Machine-learning estimates, not calculations

## rhombohedral LaAlO3, C substituting for O adjacent to the Co interstitial
ML-HSE06 results
binding energy for all-neutral constituents: 2.74 eV

## rhombohedral LiTaO3 [R3c], diffusion of interstitial vanadium, rhombohedral, charge state +5
surrogate r²SCAN results
migration barrier: 3.1 eV

## germanium, substitutional Ru on the Ge sublattice diffusing with a Ge vacancy, q = 0
ML-estimated HSE06 results
hopping barrier for long-range diffusion: 1.66 eV

## zinc-blende GaAs [F-43m], substitutional O on the As site immediately neighbouring the P-on-Ga substitution
ML-HSE06 results
pair binding energy (O_As(-1) + P_Ga(0) → O_As–P_Ga(-1)): 1.31 eV